Values estimated by a neural network for possibly hypothetical materials:

At the ML-r2SCAN level, Rb2Li2ZrMnF12 [P-1] (at 300 K) shows a lattice thermal conductivity κ_pure of isotopically pure material of 0.8 W/(m·K).

At the ML-r2SCAN level, CsSn3O6 [Cmcm] shows a shear modulus of elasticity of 25 GPa.

According to ML-r2SCAN, crystalline Ta3Ir on amorphous HfSiO4 with 2 O/nm² between them (remark: a learned potential made the glass) has an unrelaxed work of adhesion of 2.3 J m-2.

At the ML-r2SCAN+U level, Gd₂Zr₁₄Re₂P₂O₄₁ [I422, tetragonal] shows a mh* of 12 mₑ.